# Estimates from a network trained on simulations for possibly hypothetical materials

bilayer NbO(OCu)2
functional: ML-r2SCAN+rVV10
remark: this method failed a lab check
work of separation: 0.432 J/m2